Learned estimates of DFT results for real and hypothetical materials (not simulated directly):

crystal	symmetry	case	functional	lattice thermal conductivity along the c axis [W m⁻¹ K⁻¹]
Sr2AsNpS5	Cmc21	at 300 K	ML-r²SCAN	0.96